However they are worded, all statements below give machine-learned estimates of the named method's results, not calculations or measurements. Some random noise has been added.

Density functional theory with ML-HSE06 puts the neutral complex binding energy for the Ag-on-In substitution adjacent to C at an interstitial site in bixbyite In2O3 at about 2.29 eV.
The defect-defect binding energy obtained with ML-HSE06 for a single Cl interstitial and Zn on a host lattice site in adjacent positions in the Ge (Fd-3m) lattice (remark: all defects neutral) is 1.12 eV.
The entry for the As_O substitutional defect and the Pt_i defect in adjacent positions in the α-quartz SiO2 lattice records the ML-HSE06 neutral-pair binding energy (positive when the pair is more stable than its separate neutral parts) as 5.1 eV.
With the ML-HSE06 functional, the binding energy (cost of moving the two defects far apart, all species neutral) for rock-salt MgO with Sr at a site normally held by Mg sitting right next to interstitial Zr works out to 1.3 eV.
What does ML-r2SCAN give for the interfacial dopant segregation energy of the Ru_i defect at the interface of Si(111) with an overlayer of CoSi (remark: an idealized interface)? about -2.35 eV.
The ML-HSE06 result for the binding energy (neutral pair relative to its separate neutral parts, positive if bound) of an extra Mn atom between lattice sites and substitutional H on the O site on neighbouring sites in anatase TiO2 is about 1.66 eV.
ML-r2SCAN+rVV10 predicts the relaxed work of separation (cost per unit area of detaching the film, with the impurity on the more favourable face) for Sn(100) on FeSi-type CoSi(110) with N at an areal density of 4.9 nm^-2 between them (remark: this method has passed no lab check, and failed one on pairs that react) to be about 1.5 J/m².
